ML estimates for known or invented materials:

compound & space group & case & functional & ionization energy [eV] \\
\hline
(001) Ge3AsP2 surface & C2/m & - & ML-r²SCAN & 5.46 \\
(001) LiLaYTiO5Br surface & P4/nmm & - & ML-r2SCAN+rVV10 & 7.37 \\
(100) AgCd2AuO4 surface & C2/m & - & ML-r²SCAN & 5.02 \\
C3N3Br3 & C2/c & (001) surface & ML-r2SCAN+D4 & 7.08 \\
(110) HfIn2Ag2Te8 surface & Pm & - & ML-r2SCAN+rVV10 & 5.03 \\
monoclinic YO(OH) & - & (001) surface plane & ML-r²SCAN & 4.76 \\
(41-50) ScU3O10 surface & R-3 & - & ML-r2SCAN+U+rVV10 & 5.83 \\
(001) Ag2PbTiTe4 surface & P-42m & - & ML-r²SCAN & 4.77 \\
(112) Al2SiS surface & P-4m2 & - & ML-r2SCAN+rVV10 & 5.15 \\
Ga4SnAs2Te & I-42m & (103) surface & ML-r2SCAN+rVV10 & 4.88 \\
(011) PdWO4 surface & P-1 & - & ML-r²SCAN & 6.44 \\
(101) Al2Sn(LaO3)2F2 surface & I4_1/amd & - & ML-r²SCAN & 5.21 \\
(10-10) Bi3CuSiS7 surface & P6_3 & - & ML-r²SCAN & 5.49 \\
(11-23) BaMgSe2 surface & R-3m & - & ML-r²SCAN & 4.49 \\
(001) Pt2SnO6 surface & Pnnm & - & ML-r²SCAN & 6.45 \\
(100) Cu2MnO3 surface & C2/m & - & ML-r²SCAN & 4.84 \\
(011) AlGe2TaO8 surface & Immm & - & ML-r²SCAN & 7.98 \\
Y2HfO5 & Pnma & (010) surface & ML-r²SCAN & 6.24 \\
(31-42) CaSb2B2O7 surface & R32 & - & ML-r²SCAN & 5.99 \\
(100) Sc3N4O3 surface & Pbcn & - & ML-r²SCAN & 4.73 \\
(101) Ba4Au2BiSb surface & P4/mmm & - & ML-r2SCAN+rVV10 & 3.02 \\
K2SiP2 & Ibam & (010) surface & ML-r²SCAN & 2.51 \\
(01-11) Li2CaTiO4 surface & P3_121 & - & ML-r²SCAN & 5.33 \\
(0001) Sr3(InO3)2 surface & R-3 & - & ML-r2SCAN+rVV10 & 4.34 \\
(110) Mg2BeO3 surface & Cmc2_1 & - & ML-r2SCAN+rVV10 & 6.03 \\
(10-10) YBiAsCl3 surface & P-3 & - & ML-r2SCAN+rVV10 & 5.49 \\
(11-2) perovskite LaRhO3 surface & - & - & ML-r²SCAN & 4.68 \\
(11-20) In3VO6 surface & R-3 & - & ML-r²SCAN & 4.37 \\
(100) NiVO3 surface & C2/m & - & ML-r²SCAN & 4.75 \\
(010) MgTlGaSnN4 surface & Pc & - & ML-r²SCAN & 5.24 \\
(11-1) Rb10I2Br2O3 surface & P2_1 & - & ML-r²SCAN & 2.36 \\
Y3Al3BTeSe9 & C2 & (100) surface & ML-r²SCAN & 5.26 \\